ML-r2SCAN gives the (213̄1) facet of Pd₃PtAl₃Fe in R3 a surface energy σ of 1.7 J m⁻².
ML-r2SCAN gives Mg3V3Te6Mo12Rh2 in C2/m a shear modulus of elasticity of 45 GPa.
ML-PBEsol gives the (011̄1) facet of Ni₃Co₃Te₈ in R3̄m a surface energy σ of 0.6 J m⁻².
ML-r2SCAN+rVV10 gives the (201) facet of LaTh₂As₃ in C2/m a surface energy σ of 1.4 J m⁻².